Surrogate-model predictions for known or invented materials (not first-principles results)

When a Co₃Nb electrode on HfSiO₄ is calculated with ML-DFT-r2SCAN (remark: a learned potential made the glass), the work per unit area to separate the interface without relaxation is 1.57 J/m^2. When a BaOs electrode on HfO₂, with 7 O/nm² at the interface is calculated with ML-DFT-r2SCAN (remark: a learned potential made the glass), the work per unit area to separate the interface without relaxation is 2.48 J/m^2. When a ReOs electrode on HfO₂ is calculated with ML-DFT-r2SCAN (remark: a learned potential made the glass), the work per unit area to separate the interface without relaxation is 2.42 J/m^2. When Co3Sr on amorphous Al2O3 with 2 O/nm² between them is calculated with ML-DFT-r2SCAN (remark: a learned potential made the glass), the work per unit area to separate the interface without relaxation is 2.11 J/m^2. When a LaTc electrode on HfSiO₄ is calculated with ML-DFT-r2SCAN (remark: a learned potential made the glass), the work per unit area to separate the interface without relaxation is 2.10 J/m^2. When a Ni₃Mo electrode on HfO₂ is calculated with ML-DFT-r2SCAN (remark: a learned potential made the glass), the work per unit area to separate the interface without relaxation is 2.02 J/m^2. When an Al₃Os electrode on Al₂O₃ is calculated with ML-DFT-r2SCAN (remark: a learned potential made the glass), the work per unit area to separate the interface without relaxation is 1.77 J/m^2. When a Nb₃Co electrode on SiO₂ is calculated with ML-DFT-r2SCAN (remark: a learned potential made the glass), the work per unit area to separate the interface without relaxation is 2.06 J/m^2. When a crystalline Ag₃Ni electrode on ZrO₂, with 7 O/nm² at the interface is calculated with ML-DFT-r2SCAN (remark: a learned potential made the glass), the work per unit area to separate the interface without relaxation is 2.78 J/m^2. When a Ru₃Bi electrode on HfO₂ is calculated with ML-DFT-r2SCAN (remark: a learned potential made the glass), the work per unit area to separate the interface without relaxation is 0.23 J/m^2. When a Sc₃Mn electrode on ZrO₂, with 4.5 O/nm² at the interface is calculated with ML-DFT-r2SCAN (remark: a learned potential made the glass), the work per unit area to separate the interface without relaxation is 4.38 J/m^2. We ran ML-DFT-r2SCAN on largely disordered Tl3Ir on amorphous HfO2 with 2 O/nm² between them (remark: a learned potential made the glass) and found that its work per unit area to separate the interface without relaxation is 1.42 J/m^2.